# Output of a DFT surrogate for known or invented materials

- Ba3Al2Ge4 (C2/m): ML-r2SCAN meta-GGA formation energy -0.60 eV atom⁻¹
- Cu3PO4 (Pmn21): ML-r2SCAN+U formation energy -1.33 eV atom⁻¹